# Predictions of a model fitted to DFT for known or invented materials

ML-r2SCAN with HSE06 band edges run on Mg3CdO4 in Cmmm, interstitial O (remark: further charges may be stable) finished: acceptor level (0/−) above E_v = 3.0 eV
ML-r2SCAN with HSE06 band edges run on Cu2TiSe3 in C2/m, interstitial H (remark: further charges may be stable) finished: acceptor level (0/−) above E_v = 0.7 eV